Y2SeBi (R-3m) by ML-r²SCAN+rVV10 => estimated SOC-corrected band gap 0.00 eV